According to ML-HSE06 with spin-orbit coupling where it matters, over all directions, orthorhombic HfGeF8 (#51) has an electron effective mass of 0.82 m_e.
At the ML-r2SCAN+rVV10 level, melt-quenched amorphous IGZO (Ga:Zn:In = 48:45:7) (remark: a learned potential made the glass) shows a formation energy of -1.81 eV/atom.
According to ML-r2SCAN with hybrid band edges, the a-Si0.8Pr0.2O1.38N0.35/4H-SiC interface (remark: a learned potential made the glass; this method failed a lab check; 4f levels left out) has an electron barrier of 2.13 eV.
According to an ML model of a dielectric-dependent hybrid with spin–orbit coupling, a CaSnO3/CaHfO3 heterostructure on BiAl0.75Lu0.25O3(001) (remark: this method failed a lab check) has a hole barrier from the first layer into the second of -0.51 eV.